Output of a DFT surrogate for known or invented materials (not calculations)

an ML model of a dielectric-dependent hybrid+SOC run on PbGe0.75Ti0.25O3/BaTiO3 heterojunction, pseudomorphic on AgNbO3(001) (remark: this method failed a lab check) finished: E_c(BaTiO3) - E_c(PbTi0.25Ge0.75O3) = -0.13 eV